Every entry in this file is a machine-learned estimate of what the listed functional would return, not a calculated or measured result. Some random noise has been added.

The table lists the ML-estimated r²SCAN relaxed work of adhesion for WC-terminated W2C(110) covered first with 8.8 atoms of Mg per square nanometre and then with RuAl(110) (remark: not checked against measurements) as 2.3 J/m².
The relaxed film-substrate work of separation for Sn(100) on B-terminated ZrB2(0001) with 6.2e14 Si atoms per square centimetre trapped beneath the film (remark: this method has passed no lab check, and failed one on pairs that react), according to ML-estimated r2SCAN+rVV10, is about 1.23 J/m².
ML-estimated r²SCAN puts the work of separation after relaxation for the V(110)/LaInO3(100) interface with an amount of O equivalent to 0.25 ML (remark: not checked against measurements) at 2.44 J/m².
We consider a film of Sn(100) on Ti-terminated Ti2GaC(0001) with 7.2 Cl atoms per square nanometre at the interface (remark: this method has passed no lab check, and failed one on pairs that react), for which the ML-estimated r2SCAN+rVV10 relaxed interfacial work of separation is 0.5 J/m².
For the Au(001)-on-Pd2Si(11-21) interface carrying 4.7e14 atoms/cm² of N (remark: this method has passed no lab check, and failed one on pairs that react), we find the ML-estimated r2SCAN+rVV10 relaxed separation work (lower of the values for leaving the impurity on the film or on the substrate) to be 1.89 J/m².
ML-estimated r²SCAN puts the separation energy per unit area (after relaxation, impurity kept on the side that minimizes the energy) for the Zn(0001)/Ti-terminated Ti5Si3(10-11) interface with 4.1e14 atoms/cm² of C (remark: not checked against measurements) at 1.73 J/m².
The ML-estimated r2SCAN+rVV10 functional places the relaxed separation work for the Mo(110)/B-terminated TiB2(0001) interface after the addition of a sheet density of 9.5e14 S atoms per cm² (remark: this method has passed no lab check, and failed one on pairs that react) at 1.10 J/m².
Within ML-estimated r2SCAN+rVV10, the relaxed work of adhesion for Al3Sc(111) on B-terminated VB2(0001) with an amount of N equivalent to 3/4 ML between them (remark: this method has passed no lab check, and failed one on pairs that react) comes to 0.99 J/m².
Here the relaxed separation work (lower of the values for leaving the impurity on the film or on the substrate) for a layer of Ba(110) on a substrate of Zr-terminated ZrB2(0001) with Cl at a dose of 3.8e14 cm^-2 sandwiched between them (remark: this method has passed no lab check, and failed one on pairs that react) is given by ML-estimated r2SCAN+rVV10 as 1.13 J/m².
Estimated relaxed separation energy per unit area for the Ti(0001)/CaF2(111) stack with 5.6e14 S atoms per square centimetre between the layers (remark: this method failed a lab check: a work of adhesion's change between two substrates) (ML-estimated r2SCAN+rVV10): 0.5 J/m².
The ML-estimated r2SCAN+rVV10 relaxed work of separation (cost per unit area of detaching the film, with the impurity on the more favourable face) for Sn(100) deposited over P at a dose of 9.9e14 cm^-2 on polar orthorhombic hafnia-type ZrO2(110) (remark: this method failed a lab check: a work of adhesion's change between two substrates) is 0.59 J/m².
For an interface holding N at a coverage of 1/2 ML between Rh(001) and ScPO4(100) (remark: this method failed a lab check: a work of adhesion's change between two substrates), the relaxed adhesion energy (work per area to split the interface, minimized over which surface keeps the impurity) expected from ML-estimated r2SCAN+rVV10 is 0.9 J/m².
